| crystal | method | remark | low-frequency dielectric constant |
|---|---|---|---|
| amorphous yttrium-germanium-antimony-selenium (21 at.% Y, 43 at.% Ge, 14 at.% Sb and 22 at.% Se) | ML-DFT-r2SCAN | a learned potential made the glass | 25 |
| amorphous (B0.79Bi0.21)2O3 | ML-DFT-r2SCAN | a learned potential made the glass | 8 |
| amorphous Zr-Ti-Nb-O (cation ratio Zr:Ti:Nb = 70:16:14) | ML-DFT-r2SCAN | a learned potential made the glass | 25 |
| amorphous Al60Ca25Si15 oxynitride with 17% N | ML-DFT-r2SCAN | a learned potential made the glass | 9 |